compound & theory & remark & mean bond length ⟨d⟩ [Å] \\
\hline
amorphous Y–Cu–Si (52 at.% Y, 11 at.% Cu and 37 at.% Si) & ML-DFT-r2SCAN & a learned potential made the glass & 3.125 \\
amorphous SiBZrOx (Si:B:Zr = 63:24:13) & ML-r2SCAN+rVV10 & a learned potential made the glass & 1.641 \\
amorphous Ge–Sb–Te–Se (31 at.% Ge, 37 at.% Sb, 24 at.% Te and 8 at.% Se) & ML-r2SCAN+rVV10 & a learned potential made the glass & 2.724 \\
amorphous CN (atomic ratio C:N = 90:10, mass density 2.375 g cm⁻³) & ML-r2SCAN+rVV10 & a learned potential made the glass & 1.451 \\
amorphous Co57N35Si8 at 2.153 g/cm³ & ML-r2SCAN+rVV10 & a learned potential made the glass & 2.090 \\
amorphous Co–N (48 at.% Co and 52 at.% N, mass density 2.467 g cm⁻³) & ML-r2SCAN+rVV10 & a learned potential made the glass & 1.968 \\
amorphous Zn51Si39Sn10 oxide & ML-r2SCAN+rVV10 & a learned potential made the glass & 1.865 \\
amorphous Ge–Te–Se (15 at.% Ge, 3 at.% Te and 82 at.% Se) & ML-r2SCAN+rVV10 & a learned potential made the glass & 2.383 \\
amorphous Hf–Te (18 at.% Hf and 82 at.% Te) & ML-r2SCAN+rVV10 & a learned potential made the glass & 2.780 \\
amorphous Ge–Se–S (21 at.% Ge, 45 at.% Se and 34 at.% S) & ML-r2SCAN+rVV10 & a learned potential made the glass & 2.295 \\
amorphous Zn40Sn35Ge25 oxide & ML-r2SCAN+rVV10 & a learned potential made the glass & 1.980 \\
amorphous BiNbZnGeOx (Bi:Nb:Zn:Ge = 64:24:6:6) & ML-r2SCAN+rVV10 & a learned potential made the glass & 2.184 \\
amorphous titanium hafnium zirconium oxide (Ti0.4Hf0.36Zr0.24O2) & ML-r2SCAN+rVV10 & a learned potential made the glass & 2.054 \\
amorphous SiAlZrOx (Si:Al:Zr = 47:35:18) & ML-r2SCAN+rVV10 & a learned potential made the glass & 1.796 \\
amorphous Ti–Ag–Te (33 at.% Ti, 20 at.% Ag and 47 at.% Te) & ML-r2SCAN+rVV10 & a learned potential made the glass & 2.794 \\
amorphous Si-Zr-Al-O-N (cation ratio Si:Zr:Al = 64:27:9, N/(N+O) = 0.47) & ML-r2SCAN+rVV10 & a learned potential made the glass & 1.871 \\
amorphous Si43Co38Y19 oxynitride with 18% N & ML-r2SCAN+rVV10 & a learned potential made the glass & 1.976 \\
amorphous Ni–H (94 at.% Ni and 6 at.% H, mass density 2.199 g cm⁻³) & ML-r2SCAN+rVV10 & a learned potential made the glass & 2.246 \\
amorphous YGeOx (Y:Ge = 68:32) & ML-r2SCAN+rVV10 & a learned potential made the glass & 2.184 \\
amorphous hafnium scandium oxide (Sc/(Hf+Sc) = 0.2) & ML-r2SCAN+rVV10 & a learned potential made the glass & 2.106 \\
amorphous B–C (34 at.% B and 66 at.% C, mass density 2.462 g cm⁻³) & ML-r2SCAN+rVV10 & a learned potential made the glass & 1.558 \\
amorphous Si49B26N25 oxide & ML-r2SCAN+rVV10 & a learned potential made the glass & 1.580 \\
amorphous Te38Sb9Se53 & ML-r2SCAN+rVV10 & a learned potential made the glass & 2.627 \\
amorphous Ta75Pb25 oxide & ML-r2SCAN+rVV10 & a learned potential made the glass & 2.120 \\
amorphous Zr–Ni–As–H (23 at.% Zr, 22 at.% Ni, 11 at.% As and 44 at.% H, mass density 1.950 g cm⁻³) & ML-r2SCAN+rVV10 & a learned potential made the glass & 2.248 \\
amorphous Fe–Co–Y–Si (42 at.% Fe, 36 at.% Co, 14 at.% Y and 8 at.% Si) & ML-DFT-r2SCAN & a learned potential made the glass & 2.695 \\
amorphous Al74Mg16Ba10 oxide & ML-r2SCAN+rVV10 & a learned potential made the glass & 2.004 \\
amorphous Co33Al27Ta22Hf18 oxide & ML-r2SCAN+rVV10 & a learned potential made the glass & 1.974 \\
amorphous AgTe (atomic ratio Ag:Te = 90:10) & ML-r2SCAN+rVV10 & a learned potential made the glass & 2.796 \\
amorphous SnKLuOx (Sn:K:Lu = 59:21:20) & ML-r2SCAN+rVV10 & a learned potential made the glass & 2.253 \\
amorphous Nb–Mo (85 at.% Nb and 15 at.% Mo, mass density 2.364 g cm⁻³) & ML-r2SCAN+rVV10 & a learned potential made the glass & 2.574 \\
amorphous Ni37B33Ti20Nb10 & ML-DFT-r2SCAN & a learned potential made the glass & 2.465 \\